Task: estimate the ML-DFT-PBEsol result for GaOs4Hf3 (space group No. 229).
Answer: resistivity ρ at 300 K 7.6 μΩ-cm

Task: estimate the ML-r2SCAN+rVV10 result for the (102) surface of CuAlTe2 (space group I-42d) (from the bulk band edges).
Answer: ionisation energy 4.96 eV

Q: What does ML-DFT-r2SCAN give for BaYMgO4 (space group I4mm) (remark: without LO-TO splitting)?
A: The top zone-centre optical mode is 589 cm^-1.

Task: estimate the ML-DFT-r2SCAN result for largely disordered CaMo/a-SiO2 (remark: a learned potential made the glass).
Answer: W_sep (unrelaxed) 3.23 J/m^2

Q: What does ML-r2SCAN+rVV10 with HSE06 band edges give for orthorhombic SrGd2O4(001) on cubic NaCl(100) (remark: 4f levels left out)?
A: The barrier height for holes going from the film to the substrate is 1.62 eV.

Task: estimate the ML-DFT-r2SCAN result for Zn2Cr3FePt13 (space group P-3m1).
Answer: formation enthalpy -0.37 eV atom⁻¹

Q: What does ML-r2SCAN on a learned potential's paths give for Ca migration by the interstitial mechanism in CaIr5 (space group P6/mmm) (path: the easiest)?
A: The diffusion barrier is 1.18 eV.

Task: estimate the ML-DFT-r2SCAN result for Pt15U2Sc2Mg (space group No. 51).
Answer: shear modulus of elasticity 78 GPa

Q: What does ML-r2SCAN+rVV10 give for CuNi2Hf (space group No. 59)?
A: The predicted band gap is 0.00 eV.

Q: What does ML-DD-RSH-CAM give for Sb on Se's site in KCu2VSe4 (space group Ama2) (remark: further charges may be stable)?
A: The (0/1−) level relative to the valence band maximum is 1.07 eV.

Task: estimate the ML-DFT-r2SCAN result for Si3Lu on amorphous HfSiO4 (remark: a learned potential made the glass).
Answer: W_sep (unrelaxed) 1.37 J/m^2

Q: What does ML-r2SCAN+rVV10 give for La2Ag2As3 (space group Pbcm)?
A: The average linear thermal expansivity at room temperature is 13.3 ppm/°C.

Q: What does ML-DFT-r2SCAN give for RhIn31Te16S32 (space group No. 1)?
A: The bulk modulus B is 17.4 GPa.

Task: estimate the ML-r2SCAN+rVV10 result for a cubic YB12(110)/cubic PbS(111) stack (remark: this method failed a lab check).
Answer: ideal work of separation 1.31 J/m^2

Task: estimate the ML-DFT-r2SCAN result for Pd alloyed with Mn (T = 450 K).
Answer: ΔG_seg (bulk → GB) -0.02 eV

Task: estimate the ML-r2SCAN+rVV10 with HSE06 band edges result for Pt3Sn(111) on BaSO4(100) (baryte structure).
Answer: φBn 3.90 eV

Task: estimate the ML-r2SCAN+rVV10 with HSE06 band edges result for a hexagonal Hf(0001)/orthorhombic Si2N2O(010) stack (remark: this method failed a lab check).
Answer: φBn 3.32 eV

Task: estimate the ML-r2SCAN+rVV10 result for Y3Te4 (space group No. 12).
Answer: formation enthalpy -1.67 eV atom⁻¹

Q: What does ML-r2SCAN+rVV10 give for SrBi3O4Cl3 (space group P1)?
A: The formation enthalpy is -1.82 eV atom⁻¹.

Task: estimate the ML-r2SCAN+U result for a (1 0 -2) slab of Li2NiSeP2O8 (space group No. 11).
Answer: ionisation energy 6.59 eV

Task: estimate the ML-r2SCAN+U+rVV10 result for a (2 1 -1) slab of MnNiNd2O6 double perovskite.
Answer: surface energy γ 1.71 J/m^2

Q: What does ML-DFT-r2SCAN give for Ga2Cr5Ca (space group No. 139)?
A: The bulk modulus B is 70 GPa.

Task: estimate the ML-DFT-r2SCAN result for crystalline W3AlN4/a-Al2O3, with 7 O/nm² at the interface (remark: a learned potential made the glass; this method failed a lab check).
Answer: eWF 5.20 eV

Q: What does ML-r2SCAN with HSE06 band edges give for the Ca2In/β-Ga2O3(001) interface (remark: this method failed a lab check)?
A: The φBn is -0.01 eV.